Estimated by a model fitted to DFT

| Compound | Space group | Case | Theory | Result |
|---|---|---|---|---|
| rutile TiO2 | - | Mn on interstitial sites with charge +1 | surrogate r2SCAN | energy barrier for diffusion (excluding formation) 1.18 eV |
| Ge | Fd-3m | interstitial Sb diffusion, diamond-cubic, charge +1 | surrogate HSE06 | migration enthalpy 0.95 eV |
| bulk 2H-WS2 | - | +2 state of Sr interstitial | surrogate r2SCAN | diffusion barrier 1.57 eV |
| HfO2 | - | -5 state of In_Hf + V_Hf complex, monoclinic | ML-predicted HSE06 | energy barrier for diffusion (excluding formation) 2.52 eV |
| SiC | F-43m | oxygen migration by the vacancy mechanism, 3C, on C's site, paired with a vacancy of C, charge 0 | ML-estimated r2SCAN | diffusion barrier 3.91 eV |
| zinc-blende ZnTe | - | Fe_Zn with a neighbouring V_Zn in charge state -3 | estimated r2SCAN | rate-limiting migration barrier 1.23 eV |
| ZnSe | - | C on Se moving with a neighbouring V_Se [0], zinc-blende | estimated r2SCAN | activation energy for migration 1.94 eV |
| Sc2O3 | Ia-3 | Sb migration by the interstitial mechanism, bixbyite, charge +1 | estimated r2SCAN | rate-limiting migration barrier 1.22 eV |
| Si2N2O | Cmc21 | interstitial Ru diffusion, orthorhombic, charge +3 | ML-estimated HSE06 | migration barrier 1.08 eV |
| ZrO2 | P21/c | vacancy-mediated selenium diffusion, monoclinic, on O's site, paired with a vacancy of O, charge +2 | surrogate r2SCAN | migration barrier 2.51 eV |
| silicon | - | Br_i, q = -1 | ML-estimated r2SCAN | migration barrier 1.17 eV |
| β-Si3N4 | - | interstitially diffusing P in the 0 charge state | surrogate HSE06 | long-range migration barrier 0.58 eV |
| ZrSiO4 | I41/amd | Cl hopping via vacancies, zircon-type, on O's site, paired with a vacancy of O, charge +1 | ML-r2SCAN | energy barrier for diffusion (excluding formation) 4.13 eV |
| Hf0.5Zr0.5O2 in hafnia's polar orthorhombic form, with Hf and Zr in alternate (001) planes | - | mobile interstitial Re in charge state +2 | surrogate r2SCAN | migration barrier 2.44 eV |
| Y3Al5O12 | - | interstitial In atoms, q = +3, garnet | ML-estimated HSE06 | migration barrier 0.94 eV |
| Y2O3 | Ia-3 | Na interstitial with charge +1, bixbyite | estimated HSE06 | migration energy 1.33 eV |
| MgO | Fm-3m | I on the O site paired with a O vacancy carrying total charge +3, rock-salt | surrogate r2SCAN | activation energy for migration 2.96 eV |
| GaAs | F-43m | vacancy-mediated I diffusion, zinc-blende, on As's site, paired with a vacancy of As, charge -1 | ML-estimated r2SCAN | kinetic barrier to long-range diffusion 2.98 eV |
| YF3 | - | Ge interstitial with charge +4, orthorhombic | ML-predicted HSE06 | migration barrier 1.94 eV |
| TaN | P-6m2 | As_Ta with a neighbouring V_Ta, WC-type | ML-predicted r2SCAN | migration barrier 3.2 eV |
| SnO | P4/nmm, tetragonal | vanadium interstitial migration, tetragonal, net charge 0 | estimated DFT-r2SCAN | migration barrier 0.87 eV |
| rhombohedral LiTaO3 | - | mobile interstitial As [-1] | ML-estimated r2SCAN | migration energy 0.71 eV |
| CdTe | F-43m | W migration by the vacancy mechanism, zinc-blende, on Cd's site, paired with a vacancy of Cd, charge +2 | ML-HSE06 | migration barrier 1.94 eV |
| LaAlO3 | - | interstitially diffusing Cl with charge +3, rhombohedral | surrogate r2SCAN | migration barrier 1.95 eV |
| TiSi2 | - | substitutional S on the Si sublattice diffusing with a Si vacancy, C54 | ML-r2SCAN | activation energy for migration 0.98 eV |
| SiGe | F-43m | interstitial Ru atoms in the +1 charge state, ordered zinc-blende | ML-estimated HSE06 | activation energy for migration 0.98 eV |
| rutile SnO2 | - | Sr atom at an interstitial site [+2] | ML-r2SCAN | hopping barrier for long-range diffusion 0.66 eV |
| Al2O3 | C2/m | Ag migration by the interstitial mechanism, θ-phase, charge +2 | ML-r2SCAN | migration barrier 0.5 eV |